{"compound": "NbON", "space_group": "#12", "system": "point defect O_N", "method": "ML-hybrid DFT (HSE06)", "remark": "further charges may be stable", "E(+/0) - E_VBM [eV]": 2.91}
{"compound": "CuYS2", "space_group": "#62", "system": "point defect Ac_Cu", "method": "ML-hybrid DFT (HSE06)", "remark": "further charges may be stable", "E(+/0) - E_VBM [eV]": 2.43}